{"compound": "amorphous SiO2/HfO2 with an oxide layer of 50% Ta and 50% Lu", "method": "ML-r2SCAN meta-GGA", "remark": "a learned potential made the glass; this method failed a lab check; the HfO2 is largely crystalline", "threshold voltage shift [V]": -0.075}
{"compound": "a-SiO2/a-HfO2 heterostructure with a ternary oxide interlayer of 50 cation% Ba and 50 cation% Ho", "method": "ML-r2SCAN meta-GGA", "remark": "a learned potential made the glass; this method failed a lab check; the HfO2 is largely crystalline", "threshold voltage shift [V]": -0.921}